Surrogate-model predictions

[ML-predicted r2SCAN+rVV10] LuRh2(111) (Fd-3m)/MgBe2N2(0001) (P-3m1) interface (remark: this method failed a lab check: work of separation): work of separation (WoS) = 1.93 J/m^2
[ML-predicted r2SCAN+rVV10] P213 RhSi(110) on P63/mmc Dy(10-10): work of separation (WoS) = 3.37 J/m^2
[ML-predicted r2SCAN+rVV10] YGe(010) (Cmcm)/Ag(110) (Fm-3m) interface: work of separation (WoS) = 2.14 J/m^2
[ML-predicted r2SCAN+rVV10] MgH2(100) (P4_2/mnm)/RbDyO2(10-14) (R-3m) interface: work of separation (WoS) = 0.57 J/m^2
[ML-predicted r2SCAN+rVV10] Pnma HfSi(110) on Cmc21 Ca3Ti2O7(100) (remark: this method failed a lab check: work of separation): work of separation (WoS) = 1.15 J/m^2
[ML-predicted r2SCAN+rVV10] Al(111) coating on Ti-ended Ti2GaC(0001) (remark: this method has passed no lab check, and failed one on pairs that react): interfacial cleavage energy = 3.74 J/m^2
[ML-predicted r2SCAN+rVV10] InTe(111) (Fm-3m)/NbSe2(0001) (P6_3/mmc) interface: work of separation (WoS) = 0.7 J/m^2
[ML-predicted r2SCAN+rVV10] NaScO2(10-14) (R-3m)/GaN(110) (F-43m) interface: work of separation (WoS) = 1.69 J/m^2
[ML-predicted r2SCAN+rVV10] Pmmn Cu3Sn(021) on Fm-3m KCl(100) (remark: this method failed a lab check: work of separation): work of separation (WoS) = 0.38 J/m^2
[ML-predicted r2SCAN+rVV10] ScSb(100) (Fm-3m)/K2PtS2(011) (Immm) interface (remark: this method failed a lab check: work of separation): work of separation (WoS) = 0.35 J/m^2
[ML-predicted r2SCAN+rVV10] Ca3WO6(10-1) (P2_1/c)/LaScO3(001) (Pnma) interface: work of separation (WoS) = 2.78 J/m^2
[ML-predicted r2SCAN+rVV10] TiRe(100) (Pm-3m)/LuMg(100) (Pm-3m) interface: work of separation (WoS) = 4.27 J/m^2
[ML-predicted r2SCAN+rVV10] ZnGa2Te4(100) (I-4)/AgLaOS(102) (P4/nmm) interface: work of separation (WoS) = 0.39 J/m^2
[ML-predicted r2SCAN+rVV10] Fe(110) (Im-3m)/Hf5Ge3(10-11) (P6_3/mcm) interface: work of separation (WoS) = 3.75 J/m^2
[ML-predicted r2SCAN+rVV10] Nb(111) (Im-3m)/AgBr(111) (Fm-3m) interface (remark: this method failed a lab check: work of separation): work of separation (WoS) = 2.14 J/m^2
[ML-predicted r2SCAN+rVV10] PtTe2(0001) (P-3m1)/NiMnSb(111) (F-43m) interface: work of separation (WoS) = 1.93 J/m^2
[ML-predicted r2SCAN+rVV10] P63/m Nb3S4(11-20) on Pm-3n Mo3Si(100): work of separation (WoS) = 2.3 J/m^2
[ML-predicted r2SCAN+rVV10] RbAlF4(100) (P4/mbm)/MnPS3(001) (C2/m) interface: work of separation (WoS) = 0.24 J/m^2
[ML-predicted r2SCAN+rVV10] Pnma PtSi(011) on R32 Ni3S2(10-11): work of separation (WoS) = 1.59 J/m^2
[ML-predicted r2SCAN+rVV10] P-3m1 La2O2S(0001) on F-43m AlP(110): work of separation (WoS) = 1.39 J/m^2
[ML-predicted r2SCAN+rVV10] Hf(0001) coating on CaF2(110) (remark: this method failed a lab check: a work of adhesion's change between two substrates): interfacial cleavage energy = 0.97 J/m^2
[ML-predicted r2SCAN+rVV10] Fm-3m La(100) on Im-3m Ta(110): work of separation (WoS) = 2.73 J/m^2
[ML-predicted r2SCAN+rVV10] I41/amd HfSiO4(100) on R-3m TlErS2(0001): work of separation (WoS) = 0.24 J/m^2
[ML-predicted r2SCAN+rVV10] Cr2O3(10-11) (R-3c)/BaSb2O6(10-11) (P-31m) interface: work of separation (WoS) = 1.14 J/m^2